At the ML-r2SCAN+rVV10 level, Ag₂Ga₂Te₃S (space group C2, No. 5) (remark: without LO-TO splitting) shows a top optical phonon of 323 cm⁻¹. At the ML-r2SCAN+rVV10 with HSE06 band edges level, hexagonal Mo₂GaC(0001)/rhombohedral Al₄C₃(0001) (remark: this method failed a lab check) shows an electron barrier of 0.5 eV. At the ML-DFT (r2SCAN) level, a single O ↔ Ti site swap in BaTiGe₂O₇ (space group C2, No. 5) (charge: 0) shows an energy to exchange two nearby atoms of 9.3 eV. According to ML-r2SCAN and r2SCAN+rVV10, Mg4TePoS2 (space group I-42m) has an electronic permittivity of 4.9. At the ML-DFT (r2SCAN) level, Ni3In2Pd (space group P6/mmm) shows a resistivity at 300 K of 9 μΩ cm. At the ML-DFT (r2SCAN) level, a neutral vacancy on the P sublattice in LiMnP₃O₉ (space group P1, No. 1) (under phosphorus-rich conditions) shows a defect formation energy of 8.6 eV. At the ML-DFT (r2SCAN) level, CaCoGe₂ (space group Cmcm, No. 63) (remark: without LO-TO splitting) shows a top optical phonon of 287 cm⁻¹. According to ML-r2SCAN+rVV10, Cs₂CaCdBr₆ (space group P-3m1, No. 164) has a mean electron mass of 0.5 electron masses.